crystal & space group & system & functional & remark & result \\
\hline
smirnite (Bi$_{2}$O$_{2}$(TeO$_{3}$)) & - & Fe-on-Te substitution (FeTe) & ML-r2SCAN+rVV10 with HSE06 band edges & further charges may be stable & ε(−/0) − E$_{v}$ 1.39 eV \\
amorphous Si$_{0.59}$Ge$_{0.32}$Ca$_{0.09}$O$_{1.91}$ & - & - & ML-r2SCAN with HSE06's shift & a learned potential made the glass; this method failed a lab check & predicted E$_{g}$ (Tauc) 5.60 eV \\
amorphous Al$_{0.81}$Ti$_{0.19}$O$_{1.59}$ & - & - & ML-r2SCAN+rVV10 & a learned potential made the glass & elastic modulus 157 GPa \\
tetragonal Ho$_{2}$Au$_{2}$Sb(001) & P4$_{2}$/mnm, No. 136 & - & ML-r2SCAN meta-GGA & - & work function Φ 4.28 eV \\
a-ZrO$_{2}$–BaRh interface & - & - & ML-r2SCAN meta-GGA & a learned potential made the glass & unrelaxed work of adhesion 2.28 J/m² \\
cubic Fr$_{2}$BiCuCl$_{6}$ & Fm-3m, No. 225 & - & ML-r2SCAN+rVV10 & - & electron effective mass m* 0.37 mₑ \\
amorphous Al$_{0.67}$Ta$_{0.28}$La$_{0.05}$O$_{1.78}$ & - & - & ML-r2SCAN with HSE06's shift & a learned potential made the glass; this method failed a lab check & predicted E$_{g}$ (Tauc) 5.08 eV \\
orthorhombic Ca$_{2}$GaSb(BO$_{3}$)$_{4}$(001) & Fddd, No. 70 & from the bulk band edges & ML-HSE06 hybrid DFT & - & ionization potential (IP) 8.13 eV \\
Ba8NiAu3 & C222 & (031) surface & ML-r2SCAN meta-GGA & - & work function Φ 2.36 eV \\
orthorhombic Ni$_{2}$GeTe & Cmme, No. 67 & neutral Ni vacancy (VNi), nickel-rich environment & ML-r2SCAN+rVV10 & - & defect formation enthalpy ΔH$_{f}$ 0.74 eV \\
tetragonal HgCdSnS$_{4}$ & I-4, No. 82 & Cd vacancy (VCd), optimal growth conditions for forming the defect & ML-r2SCAN+rVV10 with HSE06 band edges & further charges may be stable & energy of defect formation with the Fermi level at the gap centre 1.81 eV \\
hexagonal Al$_{4}$SiC$_{4}$ (10-10) with a monoclinic SrBiO$_{3}$ (011) overlayer & - & - & ML-r2SCAN+rVV10 & this method failed a lab check & work of separation (WoS) 2.81 J/m² \\
orthorhombic SrZn$_{2}$As$_{2}$(102) & Pnma, No. 62 & - & ML-r2SCAN meta-GGA & - & ionization potential (IP) 3.71 eV \\
In0.6875Al0.3125As0.0625Sb0.9375/MgTe on InSb(110) & - & - & ML-HSE06+SOC & this method failed a lab check & valence band discontinuity ΔE$_{v}$ (positive if higher in In$_{0.6875}$Al$_{0.3125}$As$_{0.0625}$Sb$_{0.9375}$) 1.43 eV \\
cubic TcIr$_{7}$ & Fm-3m, No. 225 & paired Tc-on-Ir and Ir-on-Tc antisites, charge: 0 & ML-r2SCAN meta-GGA & - & formation energy of a close antisite pair 0.17 eV \\
trigonal BeCuSe$_{3}$Br$_{3}$ & P-31c, No. 163 & at T = 300 K & ML-r2SCAN+rVV10 & - & κ$_{lat}$ without phonon-isotope scattering 0.89 W/(m·K) \\
cubic ThRh$_{3}$(100) & Pm-3m, No. 221 & - & ML-r2SCAN meta-GGA & - & surface energy σ 2.01 J/m² \\
amorphous Se$_{0.8}$Si$_{0.13}$Ga$_{0.07}$ & - & - & ML-HSE06 hybrid DFT & a learned potential made the glass & predicted band gap excluding tail states 2.22 eV \\
triclinic Mg$_{15}$PdHf$_{8}$O$_{32}$(110) & P1, No. 1 & from the bulk band edges & ML-HSE06 hybrid DFT & - & ionization potential (IP) 5.83 eV \\
orthorhombic AuAsS & Pca2$_{1}$, No. 29 & Cl-on-S substitution (ClS) & ML-r2SCAN+rVV10 with HSE06 band edges & further charges may be stable & ε(0/+) − E$_{v}$ 0.52 eV \\
rhombohedral PdGaO$_{2}$ & R-3m, No. 166 & - & ML-r2SCAN meta-GGA & - & electron-phonon resistivity at 300 K 5.7 uOhm cm \\
tetragonal Mn$_{2}$PtTe & I4/mmm, No. 139 & - & ML-r2SCAN+rVV10 & - & formation energy from the elements -0.42 eV/atom \\
K$_{0.5}$Na$_{0.5}$NbO$_{3}$/lead titanate heterojunction grown on LaGaO$_{3}$(001) & - & - & an ML model of a dielectric-dependent hybrid+SOC & this method failed a lab check & conduction band discontinuity ΔE$_{c}$ (positive if higher in PbTiO$_{3}$) 0.44 eV \\
Ca4Mg7P6 & Im-3m & - & ML-r2SCAN meta-GGA & - & Drude plasma frequency 1.40 eV \\